Estimates for ideal, clean interfaces

P6$_{3}$/mmc Hf(0001)/P6$_{3}$/mmc RhTe(10$\bar{1}$1) interface; estimated r²SCAN+rVV10; work of separation: 3.7 J/m²
P6$_{3}$/mmc Lu(10$\bar{1}$1)/Fm$\bar{3}$m YH$_{2}$(111) interface; estimated r²SCAN+rVV10; work of separation: 1.9 J/m²
P63/mmc Cr2AlC(0001) on C2/m Al2O3(100); estimated r²SCAN+rVV10 (remark: this method failed a lab check: work of separation); work of separation: 1 J/m²
R$\bar{3}$m HgIn(01$\bar{1}$2)/Fm$\bar{3}$m ZrN(100) interface; estimated r²SCAN+rVV10; work of separation: 1.4 J/m²